Estimates, from a fitted model

ML-estimated band gap [electron volts]:
CdTe$_{0.94}$Se$_{0.06}$Sb$_{0.01}$: 1.44
EuB$_{0.94}$N$_{0.06}$Sb$_2$O$_8$: 3.03
P$_3$YCd$_3$: 1.08
Rb$_2$SnTe$_3$ (rubidium tin telluride): 1.27
tetragonal In$_2$HgO$_4$ (indium mercury oxide) (I-4): 2.28
Mn$_2$TeS: 2.15
Zn0.96Nb0.04S: 3.26
MnMgTe$_2$ (manganese magnesium telluride): 2.35
RbMnHgSe3: 1.70
Co2 Re1 Se4: 0.41
MgAl2Se4: 3.46
EuGd$_2$Se$_4$ (europium gadolinium selenide): 1.59
Nd$_2$Hf$_{0.9}$Co$_{0.1}$S$_5$ (neodymium hafnium cobalt sulfide): 1.49
rhombohedral Al$_{1.2}$In$_{0.8}$S$_3$ (aluminum indium sulfide) (R-3c): 2.95
Ti$_{0.9}$Si$_{0.1}$Se$_2$: 0.13
CsSn$_{0.34}$Ge$_{0.66}$Br$_3$: 2.17